Crystal, Symmetry, System, Functional, Ionisation energy [eV]
H4MoO5, C2/c, (111) surface, ML-r2SCAN+U, 8.08
HgScO2, C2/m, (201) surface, ML-DFT-r2SCAN, 5.93